These calculated values have been blurred a little, so none is exact.

The approximate HSE (−/3−) CTL below the CBM for a La_Zr-Ge_Zr pair in monoclinic ZrO2 is 1.38 eV.
Modelling Sc on Si's site next to a vacancy of Si in 4H-SiC (P63mc) (remark: Sc_Si–v_Si(-2) can rearrange into a lower defect; Sc_Si–v_Si(-3) can rearrange into a lower defect; Sc_Si–v_Si can rearrange into a lower defect) with approximate HSE, one finds that the (2−/3−) CTL below the CBM is 0.4 eV.
What does approximate HSE give for the (2+/+) CTL below the CBM of a V_N-Ge_Al pair in wurtzite AlN? about 2.15 eV.
Approximate HSE | the Sr_Hf defect in ordered Hf0.5Zr0.5O2 (Pc, No. 7, ordered alloy phase) (remark: the host may rearrange around Sr_Hf(+1)) | (+/0) CTL below the CBM | 5.27 eV
With exchange and correlation described by approximate HSE, the (+/0) CTL below the CBM for As on Si's site next to Mg on Si's site in 4H-SiC (P63mc) is about 2.18 eV.
For the (0/−) CTL below the CBM for an Al_Sc-Al_Sc pair in cubic Sc2O3, the approximate HSE value is -0.1 eV.
If you need the (2+/+) CTL below the CBM for a N_O-C_O pair in baddeleyite-type HfO2 (remark: a level of C_O–N_O may be missing), approximate HSE gives about 2.7 eV.
Q: What is the approximate HSE (2−/3−) CTL below the CBM for Sc on Hf's site next to Ti on Hf's site in HfO2 (Pca21)? A: about 0.3 eV.
Next is C on O's site in α-Al2O3 (R-3c) (remark: C_O(+6) may not be converged; C_O(+4) may not be converged), where approximate HSE puts the (6+/4+) CTL below the CBM at 7.26 eV.
In the case of a V_O-N_O pair in alpha-quartz GeO2 (P3121, No. 152) (remark: N_O–v_O(0) has rearranged away from the named sites; N_O–v_O(-1) has rearranged away from the named sites), the (0/−) CTL below the CBM from approximate HSE is about 1.1 eV.
For reference, the approximate HSE (0/2−) CTL below the CBM for a V_Hf-S_O pair in monoclinic HfO2 (remark: S_O–v_Hf(0) can rearrange into a lower defect; S_O–v_Hf can rearrange into a lower defect) is 1.93 eV.
As for Ge on Si's site next to interstitial O in alpha-quartz SiO2 (P3221), the (−/2−) CTL below the CBM with approximate HSE comes out at about 3.67 eV.
The (+/0) CTL below the CBM for the Ga_Zr defect in monoclinic ZrO2 (P21/c, No. 14) (remark: the host may rearrange around Ga_Zr(+1)), according to approximate HSE, is 4.80 eV.
Density functional theory with approximate HSE puts the (0/2−) CTL below the CBM for interstitial O in HfZrO4 (Pc, an ordered alloy) at 3.46 eV.
Approximate HSE predicts the (0/−) CTL below the CBM for Lu on Hf's site in HfO2 (Pca21) to be 5.98 eV.
